Formula & Space group & Functional & Predicted electronic band gap [eV] \\
\hline
orthorhombic titanium nickel oxide (TiNiO$_4$) & No. 30 & ML-HSE06 & 1.52 \\
orthorhombic CdZn(NH$_2$)F$_3$ & No. 36 & ML-HSE06 & 4.20 \\
cubic Cs$_2$NaEuI$_2$Cl$_4$ & No. 225 & ML-HSE06 & 1.16 \\
tetragonal lithium silver indium sulfide (LiAg$_3$In$_{20}$S$_{32}$) & No. 121 & ML-HSE06 & 1.41 \\
monoclinic Na$_4$In$_3$BiSe$_4$S$_4$ & No. 4 & ML-GW (G0W0 from r2SCAN) & 2.98 \\
orthorhombic Rb$_2$BiTeSe & No. 44 & ML-HSE06 & 0.09 \\
rhombohedral bismuth indium sulfide (Bi$_3$InS$_6$) & No. 160 & ML-HSE06 & 1.39 \\
monoclinic Sc$_2$SCl$_2$ & No. 12 & ML-HSE06 & 0.04 \\